Estimated by a model fitted to DFT

At the estimated r2SCAN+rVV10 level, tetragonal CuAl$_{2}$(110) grown on tetragonal VNi$_{3}$(001) shows an ideal work of separation of 4.29 J/m^2.

According to estimated r2SCAN+rVV10, Y(0001)/LiTaO$_{3}$(10−10) (remark: this method failed a lab check: a work of adhesion's change between two substrates) has an ideal work of separation of 2.07 J/m^2.

According to estimated r2SCAN+rVV10, trirutile MgTa$_{2}$O$_{6}$(100) grown on P-AuBr(001) has an ideal work of separation of 0.2 J/m^2.

According to estimated r2SCAN+rVV10, hexagonal Zr(0001) grown on orthorhombic Pd$_{3}$B(010) has an ideal work of separation of 4.23 J/m^2.

At the estimated r2SCAN+rVV10 level, Mg(0001)/RuSi(110) (remark: this method has passed no lab check, and failed one on pairs that react) shows an ideal work of separation of 2.26 J/m^2.

According to estimated r2SCAN+rVV10, Pt(111)/Ti-terminated Ti$_{3}$AlC$_{2}$(0001) (remark: this method has passed no lab check, and failed one on pairs that react) has an ideal work of separation of 6.14 J/m^2.

At the estimated r2SCAN+rVV10 level, β′-NbRu(101) grown on hexagonal Cr$_{2}$AlC(0001) shows an ideal work of separation of 5.28 J/m^2.

At the estimated r2SCAN+rVV10 level, C15 ZrW$_{2}$(100) grown on cubic ZrC(100) shows an ideal work of separation of 3.25 J/m^2.

According to estimated r2SCAN+rVV10, cubic MgAu(110) grown on D03 Fe$_{3}$Al(100) has an ideal work of separation of 2.43 J/m^2.

According to estimated r2SCAN+rVV10, tetragonal SnO$_{2}$(110) grown on monoclinic CuNbO$_{3}$(110) has an ideal work of separation of 1.75 J/m^2.

According to estimated r2SCAN+rVV10, hexagonal CaIn$_{2}$P$_{2}$(0001) grown on cubic ZnSe(111)B has an ideal work of separation of 1.08 J/m^2.

According to estimated r2SCAN+rVV10, B2 HoRh(110) grown on monoclinic MgMoO$_{4}$(110) (remark: this method failed a lab check: work of separation) has an ideal work of separation of 1.31 J/m^2.